{"formula": "monoclinic CdCrO₄ (cadmium chromate)", "sg": "P2₁/c", "xc": "ML-HSE06, on the structure from r²SCAN+U, of the electrons alone, at long wavelengths", "refractive index (RI)": 1.92}